Estimates, from a fitted model

# ML-estimated enthalpy of formation [eV/atom]
Rb4NaFe3O7: -1.75
SrYbF5: -4.23
La9Ni: -0.12
La4SiTe4: -1.58
HfAl2.3Zn0.7: -0.43
Co8.42Mo4.58: -0.04
Cs3P (P63/mmc, #194): -0.38
Si13Ni12As4: -0.39